## AgScGeSe3 in R3m, (10-11) facet
ML-r²SCAN results
filled surface states above valence top: 0.140 eV

## BaNa2CoV2O8 in P-1, (010) surface
ML-r²SCAN results
filled surface states above valence top: 0.174 eV

## Bi2Fe2Y2O9 in Pbam, (010) surface
ML-r2SCAN+U results
filled surface states above valence top: 0.277 eV

## GeZr2O6 in C2/c, (110) facet
ML-r²SCAN results
filled surface states above valence top: 0.249 eV

## KGe3As2 in I41/acd, (101) surface
ML-r²SCAN results
filled surface states above valence top: 0.174 eV

## TeMn2O6 in C2/m, (100) facet
ML-r2SCAN+U results
filled surface states above valence top: 0.273 eV

## Sr4B2ON4 in Cmce, (310) facet
ML-r²SCAN results
filled surface states above valence top: 0.234 eV

## Ba3CuMnO6 in R-3c, (01-12) facet
ML-r2SCAN+U results
filled surface states above valence top: 0.241 eV